Estimates, from a fitted model

# ML-estimated average atomic volume [Å³ per atom]; ML-estimated Young's modulus [GPa]; ML-estimated highest Raman-active frequency [cm⁻¹]; ML-estimated formation enthalpy [eV/atom]
La2NaTeO6 | 13.78, 126, 710, -2.74
Na₅H₇S₄O₁₈ | 11.13, 38.5, 2781, -1.63
ZrSrTeO₆ | 14.50, 126, 708, -2.63
Y₃LiGe₂O₈F₂ | 12.46, 145, 873, -3.22
NaSe2Ga | 24.2, 36.8, 262, -1.02
Cs14H20N6NiO4 | 20.8, 16.6, 2339, -0.66
Li₃Sr₂Si₆N₆O₆Cl | 12.33, 142, 1146, -2.23
La₂Se₂O | 24.3, 85, 380, -2.86
TiSiAu | 15.75, 185, 390, -0.55
RuBiSr₂O₆ (P2₁/c, no. 14) | 14.23, 125, 713, -2.06
AgAsTe₆P₁₆O₆F₃₀ (P-1, no. 2) | 18.78, 15.3, 1064, -1.88
Cr3CuH5NClO | 10.27, 71, 2175, -0.57
KSiVO₅ | 13.71, 100, 1114, -2.69
Ca2SmInSe5 | 26.3, 61, 252, -1.75
HfFeO3 | 11.38, 186, 696, -2.83
NbGe₂Rh | 15.65, 209, 289, -0.53
K₄Cs₄VO₆F (P2₁/c, no. 14) | 23.0, 29.6, 732, -2.03
Cs₃Sb₀.₂₂Bi₁.₇₈Cl₉ | 33.5, 18.7, 300, -1.62
K₂SeH₆Te₁₀ | 26.1, 19.1, 1414, -0.22
Mn₀.₉Co₀.₁Bi₂Te₄ | 31.5, 41.8, 152, -0.27
MgSiH₈O₄F₆ | 9.05, 41.9, 2960, -2.10
NaGdSe2O6 | 14.69, 62, 842, -1.97
Tb₂Sr₃P₄S₁₆ | 23.6, 46.8, 577, -1.34
Ni₃DyP₂ | 13.46, 210, 387, -0.95
Co₂Ta₃C₃ | 11.20, 347, 731, -0.46
K2YbAsWS8 | 25.5, 30.5, 485, -1.04
B₂Lu₂Na₂S₁₀Te | 21.3, 40.5, 831, -1.09
C₅H₃ClN₀.₉₂P₀.₀₈Te (P2₁/c, no. 14) | 14.33, 14.1, 3299, 0.08
NaYSeS₃Cl₂ (P-1, no. 2) | 25.4, 27.9, 451, -1.40
P₃Sb₂Zr₉ | 19.90, 173, 364, -1.12
DySr₃O₆H₆Cl₃ | 13.60, 63, 2435, -2.30
Ba₂Si₄Pd₅ | 19.69, 101, 343, -0.75